Compound & Symmetry & Case & Theory & Result \\
\hline
GaB$_4$As$_5$ & I$\bar{4}$m2 & - & ML-r²SCAN+rVV10 & VB1–VB2 splitting 0.00 eV \\
MoAlGe & I4mm & - & ML-r²SCAN & mean imaginary dielectric constant ε₂ due to interband transitions at wavelengths of 800 to 2500 nm 9 \\
Sc$_4$SbTe$_2$S & R3m & - & ML-r²SCAN & imaginary part of the dielectric function at 633 nm 10 \\
VFe3Co4 & Im-3m & - & ML-r²SCAN & abs((N_↑ − N_↓)/(N_↑ + N_↓)) at E$_F$ 42 % \\
Ni$_2$RuPdSi$_2$ & P4mm & - & ML-r²SCAN & DOS(E$_F$) 0.43 per eV per atom \\
Ba$_2$GeTe$_5$ & Cm & at T = 300 K & ML-r²SCAN & lattice thermal conductivity κ$_L$ for 100 nm grains 0.33 W/mK \\
tetragonal NiSi$_3$P$_4$(102) with a tetragonal AlInAs$_2$(001) [zincblende (100)] overlayer & - & - & ML-r²SCAN+rVV10 & potential step due to the interface dipole -0.8 eV \\
Zr12AgNi3 & P4/mmm & - & ML-r²SCAN & width of the energy range where the principal components of Re ε differ in sign 0.00 eV \\